ML estimates for real and hypothetical materials

| Crystal | Space group | Method | Poisson's ratio σ |
|---|---|---|---|
| V2PaZr2Ce | No. 164 | ML-DFT (r2SCAN) | 0.29 |
| Ta3AlN6 | No. 62 | ML-DFT (r2SCAN) | 0.31 |
| Na3NbO4 | I-43m | ML-DFT (r2SCAN) | 0.24 |
| Zn2Hf5Sb | No. 140 | ML-DFT (r2SCAN) | 0.28 |
| Ba2PtHfO6 | Fm-3m | ML-DFT (r2SCAN) | 0.26 |
| Ga4Mn2Si5 | No. 12 | ML-DFT (r2SCAN) | 0.22 |
| PuH3CPO5 | No. 2 | ML-r2SCAN+rVV10 | 0.26 |
| Ca2Au3Si5 | C2/c | ML-DFT (r2SCAN) | 0.31 |
| C16H12W2O6Mg | P-1 | ML-r2SCAN+rVV10 | 0.29 |
| TaCuAsS5 | No. 2 | ML-r2SCAN+rVV10 | 0.24 |
| Ca2Y8Sc2InAu3 | I4mm | ML-DFT (r2SCAN) | 0.28 |
| Rh2Ir9Ag4Ni6Al3 | No. 25 | ML-DFT (r2SCAN) | 0.32 |